formula	symmetry	case	functional	ionisation energy [eV]
Mg2CrO5	C2/m	(11-2) surface plane, from the bulk band edges	ML-hybrid DFT (HSE06)	8.1
Ce2N2Te	I4/mmm	(001) surface plane, from the bulk band edges	ML-DFT (r2SCAN)	5.8
MgPdF6	R-3	(01-12) surface, from the bulk band edges	ML-DFT (r2SCAN)	10.0
Ba2GeTe2Se2	P21/m	(001) surface plane, from the bulk band edges	ML-hybrid DFT (HSE06)	3.9
Cs2SnH4F10	P21/c	(100) surface plane, from the bulk band edges	ML-DFT (r2SCAN)	9.0
Ra2CaO3	Immm	(001) surface plane, from the bulk band edges	ML-DFT (r2SCAN)	2.9
Mg4B6O12S	I-43m	(100) surface plane, from the bulk band edges	ML-DFT (r2SCAN)	7.7
BaV4O11	P6322	(10-12) surface, from the bulk band edges	ML-hybrid DFT (HSE06)	8.7
NaHF2	Pnnm	(001) surface plane, from the bulk band edges	ML-hybrid DFT (HSE06)	9.9
MoN2	Fd-3m	(100) surface, from the bulk band edges	ML-DFT (r2SCAN)	5.8
SrIn2SiP4	I-42m	(001) surface plane, from the bulk band edges	ML-hybrid DFT (HSE06)	5.0
Zn2HfGeO6	R3	(11-23) surface, from the bulk band edges	ML-DFT (r2SCAN)	7.4
HgNpO2(TeO3)2	C2/m	(20-1) surface plane, from the bulk band edges	ML-r2SCAN+rVV10	6.4
P3O7F	Cmmm	(010) surface, from the bulk band edges	ML-DFT (r2SCAN)	9.1
RbTaB2O6	Pmn21	(010) surface, from the bulk band edges	ML-hybrid DFT (HSE06)	7.2
Ba5Ta6P10Ir2O49	P-4m2	(112) surface, from the bulk band edges	ML-hybrid DFT (HSE06)	6.9
ordered MgTe0.5S1.5	Cmc21	(010) surface plane, from the bulk band edges	ML-hybrid DFT (HSE06)	6.0
Ca3Ta2O8	R-3m	(10-11) surface plane, from the bulk band edges	ML-DFT (r2SCAN)	5.3
Ca5Ge2P6	Pbam	(041) surface plane, from the bulk band edges	ML-hybrid DFT (HSE06)	3.5
Sr2Ca2MgSiO7	P4/ncc	(001) surface plane, from the bulk band edges	ML-DFT (r2SCAN)	3.1
GdCuW2O8	P-1	(100) surface, from the bulk band edges	ML-DFT (r2SCAN)	5.2
La7ThTa7SiO32	P1	(100) surface, from the bulk band edges	ML-hybrid DFT (HSE06)	7.0
MgAl2Se4	R-3m	(0001) surface plane, from the bulk band edges	ML-hybrid DFT (HSE06)	5.4
La2NCl3	Ibam	(010) surface plane, from the bulk band edges	ML-hybrid DFT (HSE06)	6.9
Sr2MgSi2O7	C2/c	(010) surface plane, from the bulk band edges	ML-DFT (r2SCAN)	4.3
ordered MgTe0.2Se0.8	I-4m2	(310) surface plane, from the bulk band edges	ML-r2SCAN+rVV10	6.0
KTaF6	P42/mcm	(102) surface plane, from the bulk band edges	ML-DFT (r2SCAN)	10.2
Ge10H12I10S8	P-1	(001) surface plane, from the bulk band edges	ML-hybrid DFT (HSE06)	6.1
PbO2	P21/c	(001) surface plane, from the bulk band edges	ML-DFT (r2SCAN)	7.6
Ca2Y2Sc2Au2S9	P-1	(-211) surface plane, from the bulk band edges	ML-hybrid DFT (HSE06)	5.7
K2TeCl6	Fm-3m	(110) surface plane, from the bulk band edges	ML-hybrid DFT (HSE06)	7.1
ordered Sr0.75Ca0.25Cu2O3	P312	(2-1-14) surface plane, from the bulk band edges	ML-hybrid DFT (HSE06)	5.3